Al11O15N (space group P1, No. 1), H at an interstitial site, in the growth that favours it most by ML-r2SCAN with HSE06 band edges (remark: further charges may be stable) → formation energy with Fermi level in mid gap 1.24 eV
crystalline AgPt on amorphous ZrO2 by ML-r2SCAN (remark: a learned potential made the glass; this method failed a lab check) → effective work function 4.77 eV
K2Zn(H2P2O7)2·2H2O (space group P-1, No. 2), substitutional N impurity at the O site, in the growth that favours it most by ML-r2SCAN with HSE06 band edges (remark: further charges may be stable) → formation energy with Fermi level in mid gap 2.82 eV
two-layer CoNiSe4 by ML-r2SCAN+rVV10 (remark: this method failed a lab check) → work of separation 0.686 J/m²
RuO2 on CdS(0001) by ML-r2SCAN → interface energy 0.31 J/m²
Si3Ge(112) (P-4m2) [diamond structure (110)] on top of Bi2Te3(0001) (R-3m) by ML-r2SCAN+rVV10 with HSE06 band edges → valence offset (film less substrate) 0.44 eV
GdIn2N3 (space group P63mc, No. 186) by ML-r2SCAN → energy of formation -0.63 eV per atom
NiIrBe2 (space group P21/m, No. 11) by ML-r2SCAN → bulk modulus 227 GPa
Zn13CuRh (space group R-3c, No. 167) by ML-r2SCAN → mean linear thermal expansion at 300 K 19.1 ppm/K
Re (space group P63/mmc, No. 194), dilute Al dopant by ML-r2SCAN → heat of solution from its element -0.18 eV
Ta in Ti at 450 K by ML-r2SCAN → free energy of segregation to grain boundaries -0.21 eV
LiYTe2 (space group P-3m1) by ML-r2SCAN → electronic permittivity by r2SCAN 7.47
Nb3Sn on β-Ga2O3(100) by ML-r2SCAN with HSE06 band edges (remark: this method failed a lab check) → electron barrier 0.41 eV
InSeS3 (space group P-1) by ML-HSE06 → estimated band gap 1.75 eV
CdTe(110)/Sc interface by ML-r2SCAN → interface energy -1.24 J/m²
ZnP2I (space group P21/c, No. 14), substitutional Sb impurity at the P site by an ML model of the study of a defect (r2SCAN+rVV10, against HSE06's band edges, with one trapped carrier's self-interaction removed) (remark: further charges may be stable) → defect's formation energy in mid-gap, under the growth that favours it 0.32 eV
Cr3TeBr7 (space group P3m1, No. 156) by ML-r2SCAN+U+rVV10 → hole mass 3.6 m_e
Y5Ti12Ga2Co21Sn20 (space group Im-3m) by ML-r2SCAN → energy of formation -0.34 eV per atom
PbTa2O6 (space group I4122, No. 98) by ML-r2SCAN → electronic permittivity by r2SCAN 5.20
CuSc6S4 (space group Cmcm, No. 63) by ML-r2SCAN → plasma energy in r2SCAN 2.52 eV
a-Sc0.9B0.1OxNy (N/(N+O) = 0.5) by ML-r2SCAN+rVV10 (remark: a learned potential made the glass) → formation energy -2.64 eV/atom
Ba4SbAs2 (space group I-42d, No. 122) by ML-r2SCAN → resistivity at 300 K 195 μΩ cm
CaIr4Si3 (space group P4/mmm, No. 123) by ML-r2SCAN → bulk modulus 178 GPa
Ba2AlNbO6 (space group Fm-3m, No. 225), O vacancy defect by ML-r2SCAN with HSE06 band edges (remark: further charges may be stable) → transition level above valence band (+1/0) 3.89 eV